# Properties predicted by machine learning for real and hypothetical materials

ML-r2SCAN run on Co28Ir (I-43m, #217) finished: Poisson's coefficient ν = 0.35
ML-r2SCAN run on Sc6CuSn2 (P-62m, #189) finished: Poisson's coefficient ν = 0.26
ML-r2SCAN+rVV10 run on SrZnCl4 (Pbcn, #60) finished: Poisson's coefficient ν = 0.34
ML-r2SCAN+rVV10 run on K5Li2Te2 (P4/nmm, #129) finished: Poisson's coefficient ν = 0.30
ML-r2SCAN run on Sc4O3Cl (Pm-3m) finished: Poisson's coefficient ν = 0.28
ML-r2SCAN run on TaV2Ga2 (P4/mbm, #127) finished: Poisson's coefficient ν = 0.24
ML-r2SCAN run on Mg4NiTa2In (R-3m, #166) finished: Poisson's coefficient ν = 0.29
ML-r2SCAN+rVV10 run on Mg5OS4 (I4, #79) finished: Poisson's coefficient ν = 0.21
ML-r2SCAN+rVV10 run on FrYbMnSe3 (Cmcm, #63) finished: Poisson's coefficient ν = 0.26
ML-r2SCAN run on YScAu4Al2 (R-3m) finished: Poisson's coefficient ν = 0.39
ML-r2SCAN run on Ca2SiB3H3O10 (C2, #5) finished: Poisson's coefficient ν = 0.26
ML-r2SCAN run on AlIrGa6 (P4/mmm, #123) finished: Poisson's coefficient ν = 0.37
ML-r2SCAN run on TaCu6Ga6 (Immm) finished: Poisson's coefficient ν = 0.28
ML-r2SCAN+U run on Na2NiHfO4 (P2/c, #13) finished: Poisson's coefficient ν = 0.25
ML-r2SCAN run on Hf8Ta2AgC8 (P-4m2, #115) finished: Poisson's coefficient ν = 0.23
ML-r2SCAN run on Ba2Ag3AuAl4 (P-4m2, #115) finished: Poisson's coefficient ν = 0.35